Machine-learning estimates, not calculations

CuAu-type InGaAs2, Ag in place of one In atom paired with a P_As substitution, an ordered alloy by ML-predicted HSE06 -> energy lowering upon pairing, Ag_In(-1) + P_As(0) → Ag_In–P_As(-1) 0.12 eV
cubic diamond (C), complex of a substitutional arsenic impurity and the vanadium interstitial by ML-estimated HSE06 -> binding energy (positive if they attract) (As_C(0) + vanadium_i(-1) → As_C–vanadium_i(-1)) 2.94 eV
θ-aluminum(III) oxide, nitrogen incorporated on the oxygen sublattice next to a vanadium interstitial by ML-estimated HSE06 -> binding energy (energy released on pairing) for Fermi level at the conduction band minimum 0.27 eV
rutile SnO2 (P42/mnm), C at a site normally held by O and Al on the Sn sublattice side by side by surrogate HSE06 -> binding energy (positive if they attract) (between neutral defects) 3.44 eV
2H-MoS2 (P63/mmc), substitutional Se on the S site and the In_Mo substitutional defect on neighbouring sites by ML-predicted HSE06 -> binding energy of the pair in charge state -2 -0.04 eV
cubic Y2O3, Li_i-Li_i pair by estimated HSE06 -> binding energy (positive if they attract) (Fermi level at the conduction band's bottom) 0.07 eV
rhombohedral LaAlO3, Ga occupying one La site with Ca substituting for Al as its nearest neighbour by estimated HSE06 -> reaction energy gain for Ca_Al(-1) + Ga_La(0) → Ca_Al–Ga_La(-1) 0.6 eV
4H-SiC, nearest-neighbor pair of a Si atom at an interstitial site and Ge substituting for Si by ML-HSE06 -> complex binding energy with E_F at the valence band's top -0.1 eV
HfZrO4 (Pc), C on Zr's site next to Li on Hf's site, an ordered alloy by ML-HSE06 -> association energy for C_Zr(0) + Li_Hf(-1) → C_Zr–Li_Hf(-1) 1.36 eV
MgO (Fm-3m), Sn at a site normally held by Mg and substitutional S on the O site side by side by ML-predicted HSE06 -> binding energy when E_F lies at the conduction band's bottom 0.59 eV
zinc-blende AlAs, complex of Ca at a site normally held by Al and a single Be atom replacing Al at nearest-neighbour separation by estimated HSE06 -> E_B (neutral) 0.63 eV
wurtzite GaN (P63mc), Al on Ga's site next to interstitial vanadium (V, which isn't a vacancy) by estimated HSE06 -> binding energy (positive = bound) for (Al(Ga)–vanadium(i))^•• from Al(Ga)^× + vanadium(i)^•• 0.02 eV
InGaZnO4 (P2/m), substitutional Be on the In sublattice next to Te at an O site, an ordered alloy by ML-estimated HSE06 -> binding energy (positive if they attract) (Fermi level at the conduction band's bottom) 0.95 eV
m-HfO2, Zr on Hf's site next to interstitial Ni by ML-predicted HSE06 -> complex binding energy, Zr_Hf(0) + Ni_i(+2) → Zr_Hf–Ni_i(+2) 0.03 eV
BN (F-43m), In_B-S_N pair by surrogate HSE06 -> complex binding energy, In_B(0) + S_N(+1) + 2 e⁻ → In_B–S_N(-1) -0.13 eV
zinc-blende CdTe, substitutional Na on the Cd sublattice beside F on the Te site by ML-HSE06 -> binding energy for F_Te(+1) + Na_Cd(-1) → F_Te–Na_Cd(0) 1.04 eV
diamond cubic Si (Fd-3m), complex of a Cr atom at an interstitial site and interstitial Ni by ML-estimated HSE06 -> binding energy of the 0 complex 0.3 eV
diamond-cubic Ge (Fd-3m), In on the Ge site next to Si at a Ge site by estimated HSE06 -> complex binding energy, In_Ge(-1) + Si_Ge(0) → In_Ge–Si_Ge(-1) 0 eV
tetragonal SrTiO3 (I4/mcm), 1NN complex of In substituting for Ti with substitutional Sc on the Sr site by surrogate HSE06 -> binding energy for all-neutral constituents 3.06 eV
wurtzite ZnO (P63mc), Sn substituting for Zn as a nearest neighbour of substitutional Mo on the Zn site by ML-predicted HSE06 -> binding energy with the Fermi level at the conduction band's bottom 0.23 eV
cubic In2O3, one Cu atom in an interstitial position as a nearest neighbour of the Ga-on-In substitution by ML-predicted HSE06 -> equilibrium binding energy at the conduction band's bottom 0.39 eV
low quartz (SiO2), P replacing a Si atom paired with a Cu interstitial by ML-HSE06 -> binding energy in the neutral charge state 3.88 eV
zinc-blende GaAs (F-43m), nearest-neighbor pair of substitutional zinc on the gallium sublattice and a calcium atom occupying a gallium site by surrogate HSE06 -> Fermi-level-dependent binding energy at the conduction band's bottom -0.29 eV
monoclinic ZrO2, yttrium replacing a zirconium atom beside substitutional iron on the zirconium sublattice by ML-predicted HSE06 -> pair binding energy (Fe_Zr(+1) + Y_Zr(-1) → Fe_Zr–Y_Zr(0)) 0.42 eV